ML estimates.

According to ML-r2SCAN meta-GGA, cubic MgIr2Sn (No. 225) has a resistivity at 300 K of 8.1 μΩ cm.
According to ML-PBEsol + SOC, tetragonal CuInAl (No. 129) has a resistivity at 300 K of 5.8 μΩ cm.
According to ML-GGA-PBEsol, orthorhombic Sc4Al3Te12Au (No. 44) has a resistivity at 300 K of 103 μΩ cm.
At the ML-r2SCAN meta-GGA level, cubic NaPbGe6O8 (No. 200) shows a resistivity at 300 K of 57 μΩ cm.